* Ga14Ca11O32 (space group C2): ML-r²SCAN square of the largest thickness-shear coupling factor k 0.7 %
* V2GaLaO8 (space group I-4m2): ML-r²SCAN square of the largest thickness-shear coupling factor k 2.7 %
* PbK2Se3 (space group Cmc21): ML-r²SCAN square of the largest thickness-shear coupling factor k 2.9 %
* TlH2AsO3 (space group Pna21): ML-r²SCAN square of the largest thickness-shear coupling factor k 1.4 %
* NbSI (space group R3m): ML-r²SCAN+rVV10 and HSE06 square of the largest thickness-shear coupling factor k 0.3 %
* MgSiN2 (space group I-42d): ML-r²SCAN square of the largest thickness-shear coupling factor k 7.3 %
* Pt2NaS3 (space group P63mc): ML-r²SCAN+rVV10 and r²SCAN square of the largest thickness-shear coupling factor k 0.9 %
* TeS3O9 (space group Cc): ML-r²SCAN square of the largest thickness-shear coupling factor k 8.9 %
* NaBeAsO4 (space group Pna21): ML-r²SCAN square of the largest thickness-shear coupling factor k 4.1 %
* CdAg2SiS4 (space group I-42m): ML-r²SCAN square of the largest thickness-shear coupling factor k 6.2 %
* Mg2OS (space group R3m): ML-r²SCAN+rVV10 and r²SCAN square of the largest thickness-shear coupling factor k 10.5 %
* Al3FeBa2O8 (space group P21): ML-r²SCAN+U and HSE06 square of the largest thickness-shear coupling factor k 6.5 %
* ThZn12Si5O24 (space group P1): ML-r²SCAN square of the largest thickness-shear coupling factor k 2.6 %
* NaI (space group P63mc): ML-r²SCAN+rVV10 and r²SCAN square of the largest thickness-shear coupling factor k 13.8 %
* GaMnZnSrO5 (space group C2): ML-r²SCAN+U and HSE06 square of the largest thickness-shear coupling factor k 6.1 %
* InMn2KS4 (space group I-42m): ML-r²SCAN+rVV10 and HSE06 square of the largest thickness-shear coupling factor k 2.3 %